Machine-learning estimates, not calculations

{"formula": "monoclinic TaSe₃(101̄)/hexagonal Ti₂AlC(0001)", "xc": "ML-r2SCAN+rVV10", "ideal work of separation (W_sep) [J m⁻²]": 2.71}
{"formula": "cubic Nb(110)/tetragonal Bi₂O₂Te(101)", "xc": "ML-r2SCAN+rVV10", "remark": "this method failed a lab check: work of separation", "ideal work of separation (W_sep) [J m⁻²]": 3.25}
{"formula": "tetragonal AgGaS₂(101)/trigonal Se(101̄0)", "xc": "ML-r2SCAN+rVV10", "ideal work of separation (W_sep) [J m⁻²]": 0.38}
{"formula": "tetragonal YSi₂(001)/tetragonal SrS₂(100)", "xc": "ML-r2SCAN+rVV10", "remark": "this method failed a lab check: work of separation", "ideal work of separation (W_sep) [J m⁻²]": 1.12}
{"formula": "hexagonal WN(0001)/hexagonal Zn(0001)", "xc": "ML-r2SCAN+rVV10", "ideal work of separation (W_sep) [J m⁻²]": 3.61}
{"formula": "P63/mcm Sc5Si3(10-10) on Fm-3m KI(110)", "xc": "ML-r2SCAN+rVV10", "remark": "this method failed a lab check: work of separation", "ideal work of separation (W_sep) [J m⁻²]": 0.56}
{"formula": "interface between Ni(001) and Mo₂B(101)", "xc": "ML-r2SCAN+rVV10", "remark": "this method has passed no lab check, and failed one on pairs that react", "separation work [J m⁻²]": 4.72}
{"formula": "rhombohedral Bi₂GeTe₄(0001)/cubic AlSb(111)B", "xc": "ML-r2SCAN+rVV10", "ideal work of separation (W_sep) [J m⁻²]": 0.39}